Estimated by a model fitted to DFT

ML-predicted r²SCAN+rVV10 run on interface between platinum(111) and FeSi-structured rhodium silicide (110) (remark: this method has passed no lab check, and failed one on pairs that react) finished: interfacial work of separation = 3.86 J m-2
ML-predicted r²SCAN+rVV10 run on silica(100) [P41212] on hexagonal cadmium sulfide (11-20) finished: interfacial work of separation = 1.25 J m-2
ML-predicted r²SCAN+rVV10 run on tetragonal lead titanate (100) on cubic sodium bromide (110) finished: interfacial work of separation = 0.77 J m-2
ML-predicted r²SCAN+rVV10 run on trigonal tantalum hemicarbide (0001) on 6H silicon carbide (0001)B (remark: this method failed a lab check: work of separation) finished: interfacial work of separation = 5.59 J m-2